Machine-learning estimates, not calculations

Task: estimate the estimated r2SCAN+rVV10 result for CdBr2(0001) on a CaMg2Sb2(0001) substrate.
Answer: work of separation 0.25 J/m²